A fitted model's guesses.

We ran ML-DFT-r2SCAN on CdFe2Te4 in P21 and found that its εs is 14.